Estimates for ideal, clean interfaces

When Au(001) on a HfO2(101) (tetragonal zirconia structure) substrate is calculated with ML-r²SCAN+rVV10 (remark: this method failed a lab check: a work of adhesion's change between two substrates), the interface separation energy is 0.8 J/m².

When Ba2ZnBi2(010)/Ba3SiO5(001) is calculated with ML-r²SCAN+rVV10, the work of separation per unit area is 0.8 J/m².

We ran ML-r²SCAN+rVV10 on RbAlF4(100)/CaZnF4(101) and found that its work of separation per unit area is 0.9 J/m².

When MnIr(110)/Ag2BaSnSe4(001) is calculated with ML-r²SCAN+rVV10 (remark: this method failed a lab check: work of separation), the work of separation per unit area is 2 J/m².